Read every value below as a machine-learned estimate of what the stated method would give, not as a calculation or measurement. Some random noise has been added.

Question: For the nearest-neighbour pair of Ta at an interstitial site and substitutional Cl on the N site in BN (F-43m), what is the pair binding strength (energy by which the neutral pair lies below its separate neutral constituents) in ML-HSE06? Answer: 0.83 eV.
With ML-r2SCAN, the work of separation (relaxed, with the impurity staying on whichever surface gives the lower energy) for the Cu(111)/rock salt-type CaO(001) junction incorporating 1/2 ML of N (remark: not checked against measurements) is 0.1 J/m2.
For reference, the ML-r2SCAN dopant segregation energy for an interstitial Co atom at an interface site in the IrSi/Si(110) stack (remark: an idealized interface) is -1.97 eV.
Here the pair dissociation energy (energy needed to split the neutral pair into isolated neutral defects) for the Cl adatom and Au occupying one W site in adjacent positions in the monolayer WS2 lattice is given by ML-HSE06 as about 1.28 eV.
Turning to interstitial Zr at the buried interface of Sc5Si3-covered Si(111) (remark: an idealized interface), the ML-r2SCAN interface segregation energy (lowest-energy interface site minus semiconductor bulk site) amounts to about -2.3 eV.
Checked the ML-HSE06 pair dissociation energy (energy needed to split the neutral pair into isolated neutral defects) for a defect pair in SiGe (F-43m) with the Ag-on-Si substitution next to Sc substituting for Si and got 0.72 eV.
Based on ML-r2SCAN, the best-site segregation energy (interface minus semiconductor interior) for the Li_i defect at the buried interface of NbRh3-covered Si(001) (remark: an idealized interface) is estimated at -0.82 eV.
Note on the interface between Be(0001) and B-ended aluminium diboride-type NbB2(0001) containing 1.2e15 atoms/cm² of Al (remark: not checked against measurements): work of separation with ML-r2SCAN is 2.28 J/m2.
The short answer is that the ML-r2SCAN interfacial segregation energy (energy at the preferred interface site, taking the semiconductor interior as zero) for interstitial Ru at the junction of HfZn2 (relaxed from COD 7221109) and Si(110) (remark: an idealized interface) is -3.2 eV.
ML-r2SCAN puts the relaxed work of adhesion for Nb2O5(111) (B-type pentoxide structure) covered first with 7.9 Zr atoms per square nanometre and then with Ru(0001) (remark: not checked against measurements) at about 3.0 J/m².
For reference, the ML-HSE06 pairing energy (isolated neutral defects minus neutral pair, positive if bound) for Sr occupying one Te site and the S_Mo substitutional defect in adjacent positions in the monolayer MoTe2 lattice is 2.0 eV.
The ML-HSE06 data give the binding energy for the first-neighbour pair formed by one Cd atom in place of a host La atom and substitutional Li on the La site in La2O3 (P-3m1) (remark: all defects neutral) as 0.6 eV.
Here the pair binding energy (energy of the isolated neutral defects minus that of the neutral pair) for the first-neighbour pair formed by the Br-on-O substitution and one Ni atom in place of a host Ti atom in rutile TiO2 is given by ML-HSE06 as 3.5 eV.
Density functional theory with ML-r2SCAN puts the segregation energy per atom (most stable interface position minus a position inside the semiconductor) for a substitutional Bi atom at an interface site in the amorphous Y0.9Hf0.1O1.55/SiGe3(001) stack (remark: an idealized interface; a learned potential made the glass) at -0.43 eV.
The neutral-state binding energy for Sc occupying one Al site and W substituting for Al in adjacent positions in the AlN lattice, according to ML-HSE06, is 0.9 eV.
ML-r2SCAN | Zn on a host lattice site in the interfacial region of PdGa5/Si(001) (remark: an idealized interface) | dopant segregation energy | about -2.2 eV
For the Cu(001)-on-N-ended tungsten carbide-type TaN(10-12) interface carrying 8.0 atoms of O per square nanometre (remark: this method has passed no lab check, and failed one on pairs that react), the interfacial work of separation expected from ML-r2SCAN+rVV10 is 1.47 J/m².
We report the ML-r2SCAN interfacial dopant segregation energy for an interface between Na and Si(001) containing the Au_i defect (remark: an idealized interface) as -3.13 eV.
